Estimates from a network trained on simulations for possibly hypothetical materials:

When Sr2GaSbP (#11) is calculated with ML-r2SCAN+rVV10, the interband ε2 (1.5 eV) is 5.27.

We ran ML-r²SCAN on SrPt6P2 (#205) and found that its interband ε2 (1.5 eV) is 26.8.